Estimated by a model fitted to DFT

When the C2/m CoGe(001)/P6_3/mmc Mg(10-10) interface is calculated with ML-predicted r²SCAN+rVV10, the interface separation energy is 2.46 J/m2.

We ran ML-predicted r²SCAN+rVV10 on the Fm-3m KCl(100)/P6_3mc MgTe(10-10) interface and found that its interface separation energy is 0.35 J/m2.

When Fm-3m HgPo(110) on R-3c NdAlO3(10-14) is calculated with ML-predicted r²SCAN+rVV10 (remark: this method failed a lab check: work of separation), the interface separation energy is 0.75 J/m2.

We ran ML-predicted r²SCAN+rVV10 on Fm-3m LiBr(110) on F-43m CuCl(110) and found that its interface separation energy is 0.46 J/m2.

When the Im-3m W(100)/P6_3/mmc Tb(0001) interface is calculated with ML-predicted r²SCAN+rVV10, the interface separation energy is 4.17 J/m2.

We ran ML-predicted r²SCAN+rVV10 on the Cmcm SrSn(001)/Pnma BaCO3(001) interface (remark: this method failed a lab check: work of separation) and found that its interface separation energy is 0.79 J/m2.

When the Pm-3m NbIr3(100)/Fm-3m NiSi2(110) interface is calculated with ML-predicted r²SCAN+rVV10, the interface separation energy is 4.55 J/m2.

When the Im-3m W(110)/P6_3/mcm Hf5Si3(10-10) interface is calculated with ML-predicted r²SCAN+rVV10, the interface separation energy is 5.57 J/m2.

When the P2_1/m TaS3(10-2)/P6_3mc ZnO(10-10) interface is calculated with ML-predicted r²SCAN+rVV10 (remark: this method failed a lab check: work of separation), the interface separation energy is 0.57 J/m2.

We ran ML-predicted r²SCAN+rVV10 on the Pm-3m YMg(110)/Pm-3m NbRh3(111) interface and found that its interface separation energy is 3.63 J/m2.

We ran ML-predicted r²SCAN+rVV10 on P6/mmm NbAu2(11-20) on Pa-3 CoS2(100) and found that its interface separation energy is 2.26 J/m2.

We ran ML-predicted r²SCAN+rVV10 on Ni(111) on LiYF4(112) (scheelite structure) (remark: this method failed a lab check: a work of adhesion's change between two substrates) and found that its work of interfacial separation per unit area is 0.59 J/m2.

When the Pm-3n V3Sb(111)/Fm-3m Rb2PtCl6(111) interface is calculated with ML-predicted r²SCAN+rVV10 (remark: this method failed a lab check: work of separation), the interface separation energy is 1.72 J/m2.

We ran ML-predicted r²SCAN+rVV10 on P63/mmc Ta2AlC(0001) on C2/m TaTe2(20-1) and found that its interface separation energy is 1.83 J/m2.

We ran ML-predicted r²SCAN+rVV10 on the Pnnm CuSe2(001)/Fd-3m LiGa(111) interface and found that its interface separation energy is 2.28 J/m2.

When P4/mmm MnIr(112) on Pnma Sr2Si(001) is calculated with ML-predicted r²SCAN+rVV10 (remark: this method failed a lab check: work of separation), the interface separation energy is 2.46 J/m2.

When the Pm-3m YMg(110)/Fm-3m HfN(100) interface is calculated with ML-predicted r²SCAN+rVV10, the interface separation energy is 2.3 J/m2.

When P63/mmc Ti2AlC(0001) on Pbcn BiVO4(010) is calculated with ML-predicted r²SCAN+rVV10 (remark: this method failed a lab check: work of separation), the interface separation energy is 3.64 J/m2.

When the I4/mmm NbPd3(101)/Fd-3m Pd13Te3(111) interface is calculated with ML-predicted r²SCAN+rVV10, the interface separation energy is 4.85 J/m2.

We ran ML-predicted r²SCAN+rVV10 on P63/mmc Zr3Al3C5(0001) on F-43m CdSe(110) (remark: this method failed a lab check: work of separation) and found that its interface separation energy is 1.29 J/m2.

When the Cmcm FeAl6(111)/Im-3m Na(110) interface is calculated with ML-predicted r²SCAN+rVV10, the interface separation energy is 1.04 J/m2.

We ran ML-predicted r²SCAN+rVV10 on the I4/mmm TiAl3(001)/Pnnm RuP2(101) interface (remark: this method failed a lab check: work of separation) and found that its interface separation energy is 3.75 J/m2.

We ran ML-predicted r²SCAN+rVV10 on Pm-3m TiRu(100) on Pm-3m LaPd3(100) and found that its interface separation energy is 5.17 J/m2.

We ran ML-predicted r²SCAN+rVV10 on the Pm-3m PrCd(100)/P4mm BaTiO3(100) interface (remark: this method failed a lab check: work of separation) and found that its interface separation energy is 2.83 J/m2.

We ran ML-predicted r²SCAN+rVV10 on the P4mm PbTiO3(100)/P3_121 Se(10-10) interface and found that its interface separation energy is 0.41 J/m2.

We ran ML-predicted r²SCAN+rVV10 on Fm-3m RbI(110) on P63/mmc LiO(11-20) and found that its interface separation energy is 0.55 J/m2.

We ran ML-predicted r²SCAN+rVV10 on the Cmcm Hf3AlN(021)/Pm-3m HfRu(110) interface and found that its interface separation energy is 4.18 J/m2.

We ran ML-predicted r²SCAN+rVV10 on the Fm-3m ScAs(100)/P4/nmm WO3(001) interface (remark: this method failed a lab check: work of separation) and found that its interface separation energy is 1.05 J/m2.

When the P6_3/mmc Na3As(0001)/Fd-3m C(111) interface is calculated with ML-predicted r²SCAN+rVV10, the interface separation energy is 1.2 J/m2.

We ran ML-predicted r²SCAN+rVV10 on the P6_3/mmc Ru(10-11)/R-3m B(01-12) interface (remark: this method failed a lab check: work of separation) and found that its interface separation energy is 5.09 J/m2.

When P-6m2 TaN(11-20) on Pmmn Cu3Al(001) is calculated with ML-predicted r²SCAN+rVV10, the interface separation energy is 3.29 J/m2.

When the Pnma TaVO5(100)/P4_2/mnm SnO2(101) interface is calculated with ML-predicted r²SCAN+rVV10, the interface separation energy is 0.49 J/m2.